Surrogate-model predictions

- I4/mmm TaNi2(112) on I-42d CuAlTe2(110): surrogate r2SCAN+rVV10 (remark: this method failed a lab check: work of separation) work of separation (WoS) 2.41 J m-2
- Pm-3m ScF3(100) on P4/nmm BiOCl(001): surrogate r2SCAN+rVV10 work of separation (WoS) 0.43 J m-2
- CdTe (110) [F-43m] with a Sc<sub>3</sub>InN (110) [Pm-3m] overlayer: surrogate r2SCAN+rVV10 (remark: this method failed a lab check: work of separation) work of separation (WoS) 1.83 J m-2
- BiI<sub>3</sub> (0001) [R-3] with a Cs<sub>2</sub>PbCl<sub>6</sub> (111) [Fm-3m] overlayer: surrogate r2SCAN+rVV10 work of separation (WoS) 0.17 J m-2
- NiS (02-21) [R3m] with an YSe (100) [Fm-3m] overlayer: surrogate r2SCAN+rVV10 work of separation (WoS) 2.12 J m-2
- C2/c Cu6Sn5(100) on P4/mmm TiAl(101): surrogate r2SCAN+rVV10 work of separation (WoS) 2.47 J m-2
- CuGaTe<sub>2</sub> (110) [I-42d] with a LaSn<sub>3</sub> (110) [Pm-3m] overlayer: surrogate r2SCAN+rVV10 (remark: this method failed a lab check: work of separation) work of separation (WoS) 0.89 J m-2
- ScGe (111) [Cmcm] with a Tm (10-11) [P6<sub>3</sub>/mmc] overlayer: surrogate r2SCAN+rVV10 work of separation (WoS) 2.39 J m-2
- P-6m2 MoC(11-20) on P41212 SiO2(001): surrogate r2SCAN+rVV10 (remark: this method failed a lab check: work of separation) work of separation (WoS) 2.1 J m-2
- Ba<sub>4</sub>As<sub>2</sub>O (001) [I4/mmm] with a Ti<sub>5</sub>Si<sub>3</sub> (10-10) [P6<sub>3</sub>/mcm] overlayer: surrogate r2SCAN+rVV10 (remark: this method failed a lab check: work of separation) work of separation (WoS) 1.47 J m-2
- Pm-3m YZn(100) on I-4 Cu2ZnSnS4(100): surrogate r2SCAN+rVV10 (remark: this method failed a lab check: work of separation) work of separation (WoS) 3.05 J m-2
- P63/mmc Ti(10-10) on I41/amd NbBO4(110): surrogate r2SCAN+rVV10 (remark: this method failed a lab check: work of separation) work of separation (WoS) 3.68 J m-2
- Bi<sub>2</sub>O<sub>3</sub> (−101)/Ni (001) interface: surrogate r2SCAN+rVV10 (remark: this method failed a lab check: a work of adhesion's change between two substrates) interfacial cleavage energy 1.41 J m-2
- CaTe (100) [Fm-3m] with an Ag<sub>2</sub>O (110) [Pn-3m] overlayer: surrogate r2SCAN+rVV10 work of separation (WoS) 1.24 J m-2
- Pnma PdSi(011) on Pm-3m ThRh3(100): surrogate r2SCAN+rVV10 work of separation (WoS) 4.73 J m-2
- Pd(001) on Li2O(111) (antifluorite structure): surrogate r2SCAN+rVV10 (remark: this method failed a lab check: a work of adhesion's change between two substrates) interfacial cleavage energy 0.99 J m-2
- ZnGa<sub>2</sub>O<sub>4</sub> (100) [Fd-3m] with a PdSe<sub>2</sub> (001) [Pbca] overlayer: surrogate r2SCAN+rVV10 work of separation (WoS) 0.58 J m-2
- Nb<sub>3</sub>Al<sub>2</sub>C (110) [P4<sub>1</sub>32] with a Ru (0001) [P6<sub>3</sub>/mmc] overlayer: surrogate r2SCAN+rVV10 work of separation (WoS) 4.52 J m-2
- Co (10-10) [P6<sub>3</sub>/mmc] with a V<sub>2</sub>B<sub>3</sub> (111) [Cmcm] overlayer: surrogate r2SCAN+rVV10 work of separation (WoS) 3.9 J m-2
- SrMg<sub>2</sub>N<sub>2</sub> (0001) [P-3m1] with a HfIr<sub>3</sub> (111) [Pm-3m] overlayer: surrogate r2SCAN+rVV10 (remark: this method failed a lab check: work of separation) work of separation (WoS) 1.87 J m-2
- NiAl (110) [Pm-3m] with a Ru<sub>5</sub>Si<sub>3</sub> (110) [Pbam] overlayer: surrogate r2SCAN+rVV10 work of separation (WoS) 4.12 J m-2
- BAs (111)B [F-43m] with a LaGa<sub>2</sub> (0001) [P6/mmm] overlayer: surrogate r2SCAN+rVV10 (remark: this method failed a lab check: work of separation) work of separation (WoS) 2.43 J m-2
- Pm-3m NbIr3(111) on P-3m1 Ta2C(0001): surrogate r2SCAN+rVV10 work of separation (WoS) 6.08 J m-2
- Cc Cu2SiSe3(010) on F-43m LuNiSb(110): surrogate r2SCAN+rVV10 work of separation (WoS) 1.57 J m-2
- LaNbO<sub>4</sub> (010) [C2/c] with an AlP (110) [F-43m] overlayer: surrogate r2SCAN+rVV10 work of separation (WoS) 0.97 J m-2
- CaTiO<sub>3</sub> (001) [Pnma] with a Ta (110) [Im-3m] overlayer: surrogate r2SCAN+rVV10 (remark: this method failed a lab check: work of separation) work of separation (WoS) 2.42 J m-2
- I4/mmm Ba2SnO4(001) on R-3m TlErS2(0001): surrogate r2SCAN+rVV10 work of separation (WoS) 0.23 J m-2
- GeAsSe (001) [Pnna] with a 4H SiC (11-20) overlayer: surrogate r2SCAN+rVV10 work of separation (WoS) 1.05 J m-2
- Im-3m Na(110) on Cmc21 WP2(010): surrogate r2SCAN+rVV10 work of separation (WoS) 1.4 J m-2
- SrAs (10-10) [P-62m] with a BaSnO<sub>3</sub> (100) [Pm-3m] overlayer: surrogate r2SCAN+rVV10 work of separation (WoS) 2.02 J m-2
- Nb<sub>2</sub>C (201) [Pnma] with a Ti<sub>2</sub>O (0001) [P-3m1] overlayer: surrogate r2SCAN+rVV10 work of separation (WoS) 4.63 J m-2
- hexagonal tantalum disilicide (10-10)/cubic potassium hexachloroplatinate (100) interface: surrogate r2SCAN+rVV10 (remark: this method failed a lab check: work of separation) work of separation (WoS) 0.84 J m-2